Neural-network predictions for real and hypothetical materials (not simulated directly)

## Ga0.375In0.625As–InP0.625As0.375 heterointerface, coherently strained to (001)-oriented AlAs0.25Sb0.75
ML-HSE06 with spin–orbit coupling results
remark: this method failed a lab check
electron barrier from the first layer into the second layer: 0.26 eV

## In0.25Ga0.75As0.1875Sb0.8125–In0.5Al0.5As0.5Sb0.5 heterointerface, coherently strained to (001)-oriented GaSb
ML-HSE06 with spin–orbit coupling results
remark: this method failed a lab check
electron barrier from the first layer into the second layer: 0.27 eV

## Ga0.875In0.125As–Ge0.375Si0.625 heterointerface, coherently strained to (001)-oriented Si0.75Ge0.25
ML-HSE06 with spin–orbit coupling results
remark: this method failed a lab check
electron barrier from the first layer into the second layer: -0.11 eV

## GaAs0.125Sb0.875/Al0.3125Ga0.6875As0.3125P0.6875 on InP(001)
ML-HSE06 with spin–orbit coupling results
remark: this method failed a lab check
electron barrier from the first layer into the second layer: -0.29 eV

## In0.375Ga0.625As/Al0.6875Ga0.3125As0.875P0.125 on Si(110)
ML-HSE06 with spin–orbit coupling results
remark: this method failed a lab check
electron barrier from the first layer into the second layer: 0.22 eV

## In0.75Al0.25As0.3125P0.125Sb0.5625–CdS0.125Se0.25Te0.625 heterointerface, coherently strained to (001)-oriented Zn0.1875Cd0.8125Te
ML-HSE06 with spin–orbit coupling results
remark: this method failed a lab check
electron barrier from the first layer into the second layer: 0.13 eV

## AlAs0.0625P0.0625Sb0.875–InP heterointerface, coherently strained to (001)-oriented In0.175Ga0.825As
ML-HSE06 with spin–orbit coupling results
remark: this method failed a lab check
electron barrier from the first layer into the second layer: -0.31 eV

## In0.5625Al0.4375As/In0.5Al0.5As0.9375Sb0.0625 on GaSb(001)
ML-HSE06 with spin–orbit coupling results
remark: this method failed a lab check
electron barrier from the first layer into the second layer: 0.05 eV

## In0.3125Ga0.6875As0.5625Sb0.4375/AlAs0.3125P0.6875 on GaAs(001)
ML-HSE06 with spin–orbit coupling results
remark: this method failed a lab check
electron barrier from the first layer into the second layer: -0.15 eV

## Cd0.5625Zn0.4375Se–Cd0.875Mg0.125S0.875Se0.125 heterointerface, coherently strained to (110)-oriented InP
ML-HSE06 with spin–orbit coupling results
remark: this method failed a lab check
electron barrier from the first layer into the second layer: -0.03 eV

## ZnTe0.125S0.875–GaP0.4375As0.5625 heterointerface, coherently strained to (001)-oriented GaAs
ML-HSE06 with spin–orbit coupling results
remark: this method failed a lab check
electron barrier from the first layer into the second layer: 0.11 eV

## Ga0.5Al0.5As–Ga0.75In0.25As heterointerface, coherently strained to (001)-oriented GaAs
ML-HSE06 with spin–orbit coupling results
remark: this method failed a lab check
electron barrier from the first layer into the second layer: -0.62 eV

## In0.75Ga0.25As0.25P0.75–Ga0.375Al0.625P heterointerface, coherently strained to (110)-oriented InP
ML-HSE06 with spin–orbit coupling results
remark: this method failed a lab check
electron barrier from the first layer into the second layer: 0.17 eV

## Cd0.5625Zn0.4375Se–Ga0.125In0.875P heterointerface, coherently strained to (001)-oriented InP
ML-HSE06 with spin–orbit coupling results
remark: this method failed a lab check
electron barrier from the first layer into the second layer: 0.09 eV

## In0.1875Ga0.8125As0.0625Sb0.9375/In0.875Ga0.125As0.1875P0.8125 on InP(001)
ML-HSE06 with spin–orbit coupling results
remark: this method failed a lab check
electron barrier from the first layer into the second layer: -0.46 eV

## ZnTe–Zn0.25Cd0.125Mg0.625Se heterointerface, coherently strained to (110)-oriented GaSb
ML-HSE06 with spin–orbit coupling results
remark: this method failed a lab check
electron barrier from the first layer into the second layer: -0.76 eV

## Ga0.1875In0.8125As–MgTe0.25Se0.75 heterointerface, coherently strained to (001)-oriented InAs0.25P0.75
ML-HSE06 with spin–orbit coupling results
remark: this method failed a lab check
electron barrier from the first layer into the second layer: 1.26 eV

## Ga0.5625In0.4375As–Ge0.59375Si0.40625 heterointerface, coherently strained to (110)-oriented InP
ML-HSE06 with spin–orbit coupling results
remark: this method failed a lab check
electron barrier from the first layer into the second layer: 0.04 eV

## GaAs–Zn0.375Cd0.5Mg0.125S heterointerface, coherently strained to (001)-oriented GaAs0.375P0.625
ML-HSE06 with spin–orbit coupling results
remark: this method failed a lab check
electron barrier from the first layer into the second layer: -0.37 eV

## Al0.0625Ga0.9375As0.125Sb0.875–GaSb heterointerface, coherently strained to (001)-oriented Al0.3125Ga0.6875As
ML-HSE06 with spin–orbit coupling results
remark: this method failed a lab check
electron barrier from the first layer into the second layer: 0.00 eV

## In0.6875Ga0.3125As0.375P0.625–Al0.9375Ga0.0625As0.8125P0.1875 heterointerface, coherently strained to (001)-oriented GaAs
ML-HSE06 with spin–orbit coupling results
remark: this method failed a lab check
electron barrier from the first layer into the second layer: 0.29 eV

## Ga0.5625Al0.4375As–Al0.1875In0.8125As heterointerface, coherently strained to (001)-oriented GaAs
ML-HSE06 with spin–orbit coupling results
remark: this method failed a lab check
electron barrier from the first layer into the second layer: -0.70 eV

## In0.1875Ga0.8125As0.375P0.625/In0.125Al0.5625Ga0.3125As0.5P0.5 on GaP(110)
ML-HSE06 with spin–orbit coupling results
remark: this method failed a lab check
electron barrier from the first layer into the second layer: -0.24 eV

## Ge/In0.4375Al0.5625As on Al0.5625Ga0.4375As(001)
ML-HSE06 with spin–orbit coupling results
remark: this method failed a lab check
electron barrier from the first layer into the second layer: 0.18 eV

## Ge–Al0.4375Ga0.5625As0.75Sb0.25 heterointerface, coherently strained to (001)-oriented Si0.5Ge0.5
ML-HSE06 with spin–orbit coupling results
remark: this method failed a lab check
electron barrier from the first layer into the second layer: 0.08 eV

## In0.5625Al0.25Ga0.1875As/Hg0.3125Cd0.6875Se on In0.55Ga0.45As(001)
ML-HSE06 with spin–orbit coupling results
remark: this method failed a lab check
electron barrier from the first layer into the second layer: -0.59 eV

## In0.125Al0.75Ga0.125N/In0.0625Ga0.9375N on ZnO(10−10)
ML-HSE06 with spin–orbit coupling results
remark: this method failed a lab check
electron barrier from the first layer into the second layer: -0.54 eV

## In0.125Ga0.875As0.8125Sb0.1875–CdS heterointerface, coherently strained to (001)-oriented GaAs
ML-HSE06 with spin–orbit coupling results
remark: this method failed a lab check
electron barrier from the first layer into the second layer: -0.46 eV

## InP0.0625As0.9375–GaSb heterointerface, coherently strained to (001)-oriented CdS0.6875Se0.3125
ML-HSE06 with spin–orbit coupling results
remark: this method failed a lab check
electron barrier from the first layer into the second layer: 1.02 eV

## In0.25Al0.0625Ga0.6875Sb–Al0.0625In0.9375As heterointerface, coherently strained to (001)-oriented Zn0.125Cd0.875Se
ML-HSE06 with spin–orbit coupling results
remark: this method failed a lab check
electron barrier from the first layer into the second layer: -0.85 eV

## In0.6875Al0.0625Ga0.25P/In0.125Ga0.875As on AlAs0.875Sb0.125(001)
ML-HSE06 with spin–orbit coupling results
remark: this method failed a lab check
electron barrier from the first layer into the second layer: -0.24 eV

## Ga0.25In0.75As–In0.4375Al0.5Ga0.0625As0.75P0.25 heterointerface, coherently strained to (001)-oriented InP
ML-HSE06 with spin–orbit coupling results
remark: this method failed a lab check
electron barrier from the first layer into the second layer: 0.74 eV